Machine-learning estimates, not calculations

compound	space group	system	method	remark	result
monoclinic ZrO2	-	complex of an extra, interstitial Cl atom and a H interstitial	estimated HSE06	-	binding energy (positive if they attract) (Fermi level at the host's own trapped hole's level) -0.04 eV
zinc-blende InP	F-43m	single Ga atom replacing In and H at an interstitial site side by side	estimated HSE06	-	pair binding energy at total charge +1 0.24 eV
4H-SiC	P63mc	Ni interstitial immediately neighbouring a vacant Si site	ML-HSE06	-	neutral-state association energy 3.08 eV
sphalerite-type CdTe	-	Ta on Cd's site next to interstitial F	estimated HSE06	-	binding energy (positive if they attract) (Ta_Cd(+1) + F_i(-1) → Ta_Cd–F_i(0)) 0.45 eV
litharge-type SnO	-	substitutional Na on the Sn site directly beside the Sc-on-Sn substitution	estimated HSE06	shallow levels aren't counted	transition level below conduction band (0/-2) 0.07 eV
wurtzite AlN	-	complex of a single N vacancy and one Te atom in place of a host N atom at nearest-neighbour separation	ML-HSE06	-	fixed-charge binding energy (q = 0) 2.08 eV
α-Al2O3	-	Mg at a site normally held by Al directly beside the Se_O substitutional defect	ML-estimated HSE06	shallow levels aren't counted	(+4/+2) level measured from the valence band maximum 0.51 eV
silicon	-	Bi_Si-Br_Si complex	ML-predicted HSE06	-	binding energy for all-neutral constituents 1.25 eV
zinc-blende ZnSe	-	Sn_Zn substitution paired with a C_i interstitial	ML-predicted HSE06	shallow levels aren't counted	+2/+1 level relative to the VBM 0.95 eV
zircon, ZrSiO4	-	substitutional P on the Si sublattice beside Mg at a Zr site	ML-predicted HSE06	shallow levels aren't counted	E_C − ε(+1/-1) 5.73 eV
fluorite CeO2	-	Ni on Ce's site next to Ta on Ce's site	ML-HSE06	-	binding energy in the neutral charge state 2.29 eV
CuAu-I ordered InGaAs2	P-4m2	Sn on In's site next to Ta on In's site, an ordered alloy	ML-HSE06	-	binding energy (positive if they attract) (between neutral defects) 0.01 eV